Properties predicted by machine learning for known or invented materials.

When a neutral C vacancy in Mn$_{4}$CSi$_{7}$ (P$\bar{1}$) (C-rich) is calculated with ML-DFT-r2SCAN, the change of net moment is 0.05 μB.
When Ce$_{2}$TiS$_{6}$ (C2/m) is calculated with ML-r2SCAN+rVV10, the electron density of states mass is 15.0 m_e.
When Ta$_{2}$Ir$_{3}$Si (P6$_{3}$/mmc) is calculated with ML-DFT-r2SCAN, the daylight through a 10 nm film is 18.4 %.
When Au$_{6}$GaBi (P4/mmm) is calculated with ML-DFT-r2SCAN, the sunlight absorbed by an opaque piece is 27.6 %.
When HfZrCr2P2 (Cmmm) is calculated with ML-DFT-r2SCAN, the states at Fermi level with spin-orbit coupling is 0.517 per eV per atom.
We ran ML-DFT-r2SCAN on RhMnNi$_{6}$ (P4/mmm) and found that its states at Fermi level is 0.87 per eV per atom.
We ran ML-DFT-r2SCAN on ScCuNi$_{2}$ (Cmcm) and found that its states at Fermi level is 0.448 per eV per atom.
We ran ML-DFT-r2SCAN on Na$_{3}$Ag$_{9}$PbF$_{20}$ (Cc) and found that its isochoric specific heat at 298 K is 0.463 J/(g K).